According to ML-r²SCAN, Y2ThGe4 in Immm has a permittivity at 633 nm (ε2) of 18.0. According to ML-r²SCAN, Cu5Pb2S7 in C2 has a permittivity at 633 nm (ε2) of 4.8. According to ML-r2SCAN+rVV10, Ga4Ru3Ni in Pmmm has a permittivity at 633 nm (ε2) of 15.7. According to ML-r2SCAN+rVV10, Y6Ge2Te3Se in C2/m has a permittivity at 633 nm (ε2) of 9.3. At the ML-r²SCAN level, AuGaZr2 in P4/mmm shows a permittivity at 633 nm (ε2) of 14.4. According to ML-r²SCAN, Bi2Ni2U in I4/mmm has a permittivity at 633 nm (ε2) of 19.5. At the ML-r²SCAN level, MnRuAs in P-62m shows a permittivity at 633 nm (ε2) of 21.0. At the ML-r²SCAN level, IrAgTi6Mg in P4/mmm shows a permittivity at 633 nm (ε2) of 27.1. At the ML-r²SCAN level, MoRh2Al8 in Immm shows a permittivity at 633 nm (ε2) of 14.4. At the ML-r2SCAN+rVV10 level, Y2SbTe in R-3m shows a permittivity at 633 nm (ε2) of 3.8. According to ML-r²SCAN, Ni6Sn2P in P-62m has a permittivity at 633 nm (ε2) of 22.8. At the ML-r²SCAN level, Ga10ZnLa2 in I4/mmm shows a permittivity at 633 nm (ε2) of 29.9.